Estimated by a model fitted to DFT

formula  symmetry  system  theory  remark  result
wurtzite GaN  P6₃mc, no. 186  vanadium interstitial complexed with substitutional C on the N site  surrogate DFT-HSE06  -  binding energy Eb for neutral defects (energy cost of separating the pair) 3.21 eV
cubic diamond (C)  -  vanadium interstitial complexed with substitutional Te  ML-predicted DFT-HSE06  shallow levels aren't counted  trap level Et − Ev (0/-) 4.73 eV
wurtzite AlN  P6₃mc, no. 186  substitutional O on the N site complexed with substitutional Cl on the N site  estimated DFT-HSE06  shallow levels aren't counted  trap level Et − Ev (3+/+) 3.8 eV
m-ZrO₂  -  H interstitial complexed with substitutional Cu on the Zr site  ML-predicted DFT-HSE06  shallow levels aren't counted  trap level Et − Ev (0/-) 1.73 eV
cubic zinc sulfide (ZnS)  F4̄3m, no. 216  interstitial Ru diffusion, zinc-blende, neutral charge state  ML-DFT-r2SCAN  -  migration barrier 1 eV
zinc-blende GaSb  F4̄3m, no. 216  Li interstitial complexed with substitutional Be on the Ga site  ML-estimated DFT-HSE06  -  binding energy Eb for Be_Ga (q = -1) + Liᵢ (q = +1) ⇌ (Be_Ga–Liᵢ) (q = 0) (energy cost of separating the pair) 0.26 eV
4H-SiC  -  substitutional N on the C site complexed with substitutional Cl on the C site  ML-predicted DFT-HSE06  shallow levels aren't counted  trap level Et − Ev (2+/+) 2.17 eV
α-Al2O3  R-3c  interstitial Cu next to interstitial Na  ML-estimated DFT-HSE06  -  binding energy Eb for Cuᵢ (q = -1) + Naᵢ (q = -1) ⇌ (Cuᵢ–Naᵢ) (q = -2) (energy cost of separating the pair) 0.77 eV
monoclinic gallium oxide (Ga₂O₃)  C2/m, no. 12  interstitial P diffusion, β-phase, 1+ charge state  ML-predicted DFT-r2SCAN  -  migration barrier 1.05 eV
monoclinic hafnium zirconium oxide (HfZrO₄)  Pc, no. 7  substitutional Ta on the Hf site complexed with substitutional Mg on the Zr site, ordered mixed crystal  estimated DFT-HSE06  -  binding energy Eb for Mg_Zr (q = -2) + Ta_Hf (q = 0) ⇌ (Mg_Zr–Ta_Hf) (q = -2) (energy cost of separating the pair) 0.12 eV
Ge-I  -  Cl interstitial complexed with substitutional C  ML-DFT-HSE06  -  binding energy Eb for C_Ge (q = 0) + Clᵢ (q = +1) ⇌ (C_Ge–Clᵢ) (q = +1) (energy cost of separating the pair) 0.5 eV
cubic BAs  F4̄3m, no. 216  interstitial Au diffusion, zinc-blende, 1+ charge state  surrogate DFT-HSE06  -  migration barrier 1.16 eV
c-In₂O₃  -  substitutional Zn on the In site complexed with substitutional P on the O site  ML-predicted DFT-HSE06  -  binding energy Eb for P_O (q = +1) + Zn_In (q = -1) ⇌ (P_O–Zn_In) (q = 0) (energy cost of separating the pair) 1.34 eV
β-Si₃N₄  -  substitutional Re on the Si site complexed with substitutional Hf on the Si site  surrogate DFT-HSE06  shallow levels aren't counted  trap depth Ec − Et (-/2-) 1 eV
rutile TiO2  P42/mnm  B on Ti's site next to Ga on Ti's site  ML-estimated DFT-HSE06  shallow levels aren't counted  trap level Et − Ev (+/0) 0.46 eV
2H-WS₂  -  F interstitial complexed with a W vacancy  surrogate DFT-HSE06  shallow levels aren't counted  trap level Et − Ev (0/-) 0.06 eV
hexagonal La2O3  P-3m1  As on La's site next to N on O's site  estimated DFT-HSE06  -  binding energy Eb for Fermi level in the middle of the gap (energy cost of separating the pair) 1.27 eV
c-Si  -  vanadium interstitial complexed with substitutional B  surrogate DFT-HSE06  -  binding energy Eb for neutral defects (energy cost of separating the pair) 1.54 eV
WSe2  P63/mmc  Fe migration by the interstitial mechanism, bulk 2H, charge +1  ML-estimated DFT-r2SCAN  -  migration barrier 0.84 eV
Si2N2O  Cmc21  N on O's site next to interstitial N  surrogate DFT-HSE06  -  binding energy Eb for N_O (q = -1) + Nᵢ (q = -1) ⇌ (N_O–Nᵢ) (q = -2) (energy cost of separating the pair) -0.11 eV
monoclinic HfO2  P21/c  interstitial Cr next to interstitial K  ML-estimated DFT-HSE06  -  binding energy Eb for Fermi level at the host's own trapped hole's level (energy cost of separating the pair) -0.59 eV
MgO  Fm-3m  Cd on Mg's site next to Ga on Mg's site  ML-predicted DFT-HSE06  -  binding energy Eb for neutral defects (energy cost of separating the pair) 0.15 eV
cubic zinc telluride (ZnTe)  F4̄3m, no. 216  interstitial S diffusion, zinc-blende, 2- charge state  surrogate DFT-r2SCAN  -  migration barrier 1.25 eV
monoclinic indium gallium zinc oxide (InGaZnO₄)  P2/m, no. 10  substitutional Na on the Ga site complexed with substitutional As on the In site, ordered mixed crystal  ML-estimated DFT-HSE06  -  binding energy Eb for neutral defects (energy cost of separating the pair) 4.81 eV